compound & space group & theory & remark & result \\
\hline
monolayer ZrS3 on Pd(111) & - & ML-r2SCAN+rVV10 & - & work per unit area to rigidly separate the interface 1.8 J/m² \\
film of orthorhombic BiTi$_{8}$O$_{7}$(010) on pyrochlore Gd$_{2}$Sn$_{2}$O$_{7}$(110) & - & ML-r2SCAN+rVV10 with HSE06 band edges & this method failed a lab check; 4f levels left out & n-SBH 0.9 eV \\
Hf$_{4}$BSe$_{5}$(20$\bar{2}$5) surface & R$\bar{3}$m & an ML model of the study of adsorption in HSE06+D4 (starting from r2SCAN's structures) & - & ΔE$_{ads}$(H$_{2}$O) at the HSE06-D4 level -1.0 eV \\
Th$_{5}$Ge$_{3}$C & P6$_{3}$/mcm & ML-r²SCAN & - & plasma energy 2.4 eV \\
AlSb/Zn0.3125Cd0.6875Se on In0.25Al0.75Sb(001) & - & ML-HSE06+SOC & this method failed a lab check & band offset CBM(Zn$_{0.3125}$Cd$_{0.6875}$Se) − CBM(AlSb) -1.2 eV \\
BaPt$_{3}$Ga$_{2}$ & P6/mmm & ML-r²SCAN & - & bulk elastic modulus 132 GPa \\
LaYO3/BaHf0.5Sn0.5O3 on La0.5Bi0.5In0.5Y0.5O3(001) & - & an ML model of a dielectric-dependent hybrid+SOC & this method failed a lab check & band offset VBM(LaYO$_{3}$) − VBM(BaHf$_{0.5}$Sn$_{0.5}$O$_{3}$) 0.4 eV \\
a-Al$_{0.44}$Si$_{0.42}$Hf$_{0.14}$O$_{1.78}$ & - & ML-r²SCAN & a learned potential made the glass & estimated E$_{gap}$ (incl. tail states) 4.4 eV \\